About these data: all values are estimated by a machine-learned model of the named method and are neither calculated nor measured. Some random noise has been added.

Here the work of separation (relaxed, with the impurity staying on whichever surface gives the lower energy) for an overlayer of Cr (110) on NiGe (210) (MnP type) with Si at 8.0 atoms per nm² at the buried interface (remark: this method has passed no lab check, and failed one on pairs that react) is given by ML-estimated r²SCAN+rVV10 as 2.5 J m⁻².
The ML-estimated DFT-r2SCAN value of the work of separation for the Sn (100)/B-terminated ScB2 (0001) (aluminium diboride type) boundary decorated with a sheet density of 1.3e15 S atoms per cm² (remark: not checked against measurements) is 0.34 J m⁻².
Estimated relaxed separation work (lower of the values for leaving the impurity on the film or on the substrate) for the Sn (100)/B-terminated ZrB2 (0001) (aluminium diboride type) stack with an amount of Mg equivalent to 1/2 ML between the layers (remark: this method has passed no lab check, and failed one on pairs that react) (ML-estimated r²SCAN+rVV10): about 1.8 J m⁻².
Method: ML-estimated DFT-r2SCAN; property: relaxed separation work; structure: the Pt (111)/PtCoO2 (01-12) (delafossite type) junction incorporating an amount of Cl equivalent to 1/4 ML (remark: not checked against measurements); value: 0.49 J m⁻².
